Values estimated by a neural network:

| Formula | Functional | Density [g/cm³] |
|---|---|---|
| La0.35Si0.32Mg0.29Ti0.04O1.06N0.32 glass | an ML model of a learned potential | 4.44 |
| SrO–SiO2–MgO glass (40 mol% SrO, 32 mol% SiO2, 28 mol% MgO) | an ML model of a learned potential | 3.56 |
| TeO2–SrO–TiO2 glass (53 mol% TeO2, 36 mol% SrO, 11 mol% TiO2) | an ML model of a learned potential | 4.56 |
| SiO2–Y2O3–Al2O3 glass (67.5 mol% SiO2, 20.5 mol% Y2O3, 11.9 mol% Al2O3) | an ML model of a learned potential | 3.30 |
| amorphous Al88Y12 oxynitride with 14% N | an ML model of a learned potential | 3.30 |
| Si16As30Se54 glass (at.%) | an ML model of a learned potential | 3.66 |
| amorphous Mg39Sn32Si18Mo11 oxynitride with 28% N | an ML model of a learned potential | 4.09 |
| Ta0.52Si0.48O1.27N0.66 glass | an ML model of a learned potential | 5.39 |